Surrogate-model predictions

HfO2 (Pca21), C on O's site next to W on Hf's site / ML-predicted HSE06 (remark: shallow levels aren't counted) / (8+/6+) level relative to the valence band maximum: 1.6 eV
4H-silicon carbide, substitutional magnesium impurity at the silicon site adjacent to a substitutional yttrium impurity at the silicon site / estimated HSE06 (remark: shallow levels aren't counted) / (−/2−) level relative to the valence band maximum: 1.15 eV